Learned estimates of DFT results for materials that may not exist:

When NbV6Sn6 in P6/mmm is calculated with ML-DFT (r2SCAN), the E_form is -0.11 eV atom⁻¹.
When the (102) surface of CaMgSe2 in Pnma is calculated with ML-DFT (r2SCAN), the ionization energy is 5.19 eV.
We ran ML-r2SCAN+rVV10 on a-SiHfZrMgOx (Si:Hf:Zr:Mg = 45:36:12:7) (remark: a learned potential made the glass) and found that its mass density (ρ) is 5.22 g cm⁻³.
We ran ML-r2SCAN+rVV10 with HSE06 band edges on I4/mmm TiAl3(112)/Cc Cu2SiS3(010) (remark: this method failed a lab check) and found that its electron Schottky barrier is 1.35 eV.
When the hexagonal TlGd2(10-10) surface in P63/mmc, No. 194 is calculated with ML-DFT (r2SCAN), the work function is 3.27 eV.
We ran ML-r2SCAN+rVV10 with HSE06 band edges on Pm-3m TiRu(110) on F-43m AlSb(100), fit 2 (remark: this method failed a lab check) and found that its electron Schottky barrier is 1.16 eV.
We ran ML-hybrid DFT (HSE06) on amorphous Si16Ge18Se66 (remark: a learned potential made the glass) and found that its estimated gap without tail states is 2.46 eV.
We ran ML-r2SCAN+rVV10 on orthorhombic Rb8As2Po in Immm, No. 71 and found that its conduction-band effective mass is 0.203 m_e.
When the rhombohedral Sn3Mg5Sb2(01-12) surface in R3m, No. 160 is calculated with ML-DFT (r2SCAN), the work function is 4.13 eV.
When amorphous Sb24Zr15Se39Te22 is calculated with ML-DFT (r2SCAN) (remark: a learned potential made the glass), the εs is 29.6.
We ran ML-r2SCAN+rVV10 on a-HfWOx (Hf:W = 71:29) (remark: a learned potential made the glass) and found that its energy of formation ΔEf is -3.18 eV atom⁻¹.
When trigonal gadolinium oxytelluride (Gd2O2Te) in P-3m1, No. 164 is calculated with ML-hybrid DFT (HSE06), the high-frequency relative permittivity is 5.95.